| formula | space group | theory | bulk resistivity at room temperature [μΩ·cm] |
|---|---|---|---|
| tetragonal GdPd$_2$Si$_2$ | No. 139 | ML-r2SCAN meta-GGA | 17.9 |
| tetragonal Y$_2$BeGeIr$_2$S$_5$ | No. 123 | ML-r2SCAN meta-GGA | 53 |